PtIn₂ on In₂AsP (001) by ML-r²SCAN => interface energy 0.91 J/m²
CoSn₂ on Si (001) by ML-r²SCAN => interface energy 0.68 J/m²
MgIn on GaAs (001) by ML-r²SCAN => interface energy 0.26 J/m²
La3In on 6H-SiC(0001) by ML-r²SCAN => interface energy 1.12 J/m²